Estimated by a model fitted to DFT

| Formula | System | Method | Remark | Result |
|---|---|---|---|---|
| monoclinic HfO2 | Ba in place of one Hf atom paired with La on the Hf site | ML-HSE06 | shallow levels aren't counted | ε(+1/0) − E_V 0.48 eV |
| wurtzite GaN | Lu on Ga's site next to Zn on Ga's site | surrogate HSE06 | shallow levels aren't counted | transition level above valence band (0/-1) 0.4 eV |
| wurtzite AlN | Te substituting for N with the La-on-Al substitution as its nearest neighbour | surrogate HSE06 | shallow levels aren't counted | transition level above valence band (0/-1) 5.4 eV |
| tetragonal SrTiO3 | one N atom in an interstitial position next to one As atom in place of a host O atom | ML-HSE06 | shallow levels aren't counted | +4/+2 level, VBM-referenced 1.62 eV |
| baddeleyite (ZrO2) | interstitial Be next to interstitial O | surrogate HSE06 | shallow levels aren't counted | ε(0/-2) above the valence band maximum 4.82 eV |
| alpha-quartz GeO2 | nearest-neighbor pair of sodium at a germanium site and boron at a germanium site | ML-estimated HSE06 | shallow levels aren't counted | ε(-2/-3) above the valence band maximum 3.66 eV |
| α-quartz SiO₂ | complex formed by a vanadium interstitial defect and a gallium dopant on a silicon site | estimated HSE06 | shallow levels aren't counted | charge-state transition level (0/+) referenced to the VBM 4.49 eV |
| Hf0.5Zr0.5O2 in hafnia's polar orthorhombic form, with Hf and Zr in alternate (001) planes | K_Zr-Mn_i complex | ML-estimated HSE06 | shallow levels aren't counted | -2/-3 level, VBM-referenced 4.2 eV |
| hexagonal La2O3 | N at a site normally held by O adjacent to one Fe atom in place of a host La atom | estimated HSE06 | shallow levels aren't counted | +5/+4 thermodynamic level (from VBM) 1.12 eV |
| 4H-SiC | F_Si-Be_i complex | estimated HSE06 | shallow levels aren't counted | thermodynamic +1/0 level above the valence band 1.7 eV |
| corundum (Al2O3) | N_i defect and one Fe atom in place of a host Al atom on neighbouring sites | estimated HSE06 | shallow levels aren't counted | -2/-3 charge-state transition energy above the VBM 8.01 eV |
| silicon | F_i interstitial beside interstitial Cl | ML-estimated HSE06 | shallow levels aren't counted | thermodynamic +2/0 level above the valence band 0.22 eV |